Estimated by a model fitted to DFT

Pt3Sn(111) on SrMoO4(112) (scheelite structure) / surrogate r2SCAN+rVV10 (remark: this method failed a lab check: a work of adhesion's change between two substrates) / ideal work of separation (W$_{sep}$) 0.67 J m-2
Ta$_2$Si (211) covered by In (101) / surrogate r2SCAN+rVV10 / separation work 2.43 J m-2
P63/mmc NiSb(10-10) on P63/mmc Tm(0001) / surrogate r2SCAN+rVV10 / separation work 2.9 J m-2
Rh (001)/NbN (001) (rock salt structure) interface / surrogate r2SCAN+rVV10 (remark: this method has passed no lab check, and failed one on pairs that react) / ideal work of separation (W$_{sep}$) 3.67 J m-2
Ta (110) covered by NiAs (10-10) / surrogate r2SCAN+rVV10 / separation work 3.45 J m-2
Ca$_2$Si (001) covered by NbP (103) / surrogate r2SCAN+rVV10 (remark: this method failed a lab check: work of separation) / separation work 1.97 J m-2
Pm-3m MgPd(100) on Imm2 Cu2GeTe3(010) / surrogate r2SCAN+rVV10 / separation work 1.66 J m-2
Sr (111)/MgCO$_3$ (10−14) (calcite structure) interface / surrogate r2SCAN+rVV10 (remark: this method failed a lab check: a work of adhesion's change between two substrates) / ideal work of separation (W$_{sep}$) 0.57 J m-2
Y$_4$C$_5$ (100) covered by Cu (110) / surrogate r2SCAN+rVV10 / separation work 1.96 J m-2
P21/m ZrTe3(10-1) on Pm-3m LaCd(110) / surrogate r2SCAN+rVV10 / separation work 2.01 J m-2
YOF (0001) covered by ThIr$_5$ (10-10) / surrogate r2SCAN+rVV10 (remark: this method failed a lab check: work of separation) / separation work 0.81 J m-2
Y$_3$TaO$_7$ (010) covered by TbZn (110) / surrogate r2SCAN+rVV10 (remark: this method failed a lab check: work of separation) / separation work 1.38 J m-2
Ge (100) covered by TaB$_2$ (10-12) / surrogate r2SCAN+rVV10 (remark: this method failed a lab check: work of separation) / separation work 2.65 J m-2
InSe (0001) [P6$_3$/mmc] covered by TlErS$_2$ (0001) / surrogate r2SCAN+rVV10 / separation work 0.19 J m-2
Fm-3m Pd(110) on Imma BaPbO3(121) / surrogate r2SCAN+rVV10 (remark: this method failed a lab check: work of separation) / separation work 1.92 J m-2
P4132 Nb3Al2C(100) on Cmcm BaPd(010) / surrogate r2SCAN+rVV10 / separation work 1.75 J m-2
c-BN (100) covered by Al (100) / surrogate r2SCAN+rVV10 (remark: this method failed a lab check: work of separation) / separation work 2.69 J m-2
DyCl$_3$ (001) covered by BaSnO$_3$ (100) / surrogate r2SCAN+rVV10 / separation work 0.26 J m-2
Pd (001)/LiTaO$_3$ (10−10) (lithium niobate structure) interface / surrogate r2SCAN+rVV10 (remark: this method failed a lab check: a work of adhesion's change between two substrates) / ideal work of separation (W$_{sep}$) 1.15 J m-2
Ac (111) covered by CoGe (001) / surrogate r2SCAN+rVV10 / separation work 3.2 J m-2
RuAl (100) covered by Pd$_{13}$Te$_3$ (100) / surrogate r2SCAN+rVV10 / separation work 3.87 J m-2
Au (111) covered by Co$_2$MnSi (110) / surrogate r2SCAN+rVV10 / separation work 2.85 J m-2
Na$_3$OCl (110) covered by Ba$_2$PCl (10-14) / surrogate r2SCAN+rVV10 / separation work 0.63 J m-2
TiN (001)/LiGaO$_2$ (010) (β-NaFeO2 structure) interface / surrogate r2SCAN+rVV10 (remark: this method failed a lab check: a work of adhesion's change between two substrates) / ideal work of separation (W$_{sep}$) 1.32 J m-2
I41/amd YSi2(001) on P63/mmc PtSn(10-11) / surrogate r2SCAN+rVV10 / separation work 2.8 J m-2
bcc W (111) covered by LuMg (111) / surrogate r2SCAN+rVV10 / separation work 3.85 J m-2
NaBiO$_3$ (0001) covered by Ta (100) / surrogate r2SCAN+rVV10 (remark: this method failed a lab check: work of separation) / separation work 6.72 J m-2
CuZn(110) on GaN(11−20) (wurtzite structure) / surrogate r2SCAN+rVV10 (remark: this method failed its lab check) / ideal work of separation (W$_{sep}$) 1.64 J m-2
AlP (100) covered by TiTe$_2$ (0001) / surrogate r2SCAN+rVV10 (remark: this method failed a lab check: work of separation) / separation work 0.37 J m-2
CuAu$_3$ (110) covered by NbIr$_3$ (100) / surrogate r2SCAN+rVV10 / separation work 3.7 J m-2
Ce (111)/ZnWO$_4$ (010) (wolframite structure) interface / surrogate r2SCAN+rVV10 (remark: this method failed a lab check: a work of adhesion's change between two substrates) / ideal work of separation (W$_{sep}$) 2.04 J m-2
Rb$_2$S (111) covered by trigonal SiO$_2$ (10-10) / surrogate r2SCAN+rVV10 / separation work 1.06 J m-2